* Ba2Ca (P-3m1): ML-DFT-r2SCAN E-modulus 15.4 GPa
* Fe3Ni2Sn3 (P63/mcm): ML-DFT-PBEsol E-modulus 129 GPa
* SrRh2Ga2 (Fddd): ML-DFT-PBEsol E-modulus 89 GPa
* BaCaHgP2 (Cmc21): ML-r2SCAN+rVV10 E-modulus 79 GPa
* V4Sn2C (I4/mmm): ML-DFT-r2SCAN E-modulus 171 GPa
* NaTaSeS (P63mc): ML-DFT-r2SCAN E-modulus 129 GPa
* Ho5Si3B (P63/mcm): ML-DFT-r2SCAN E-modulus 124 GPa
* BePtCl6 (P1): ML-DFT-r2SCAN E-modulus 19.3 GPa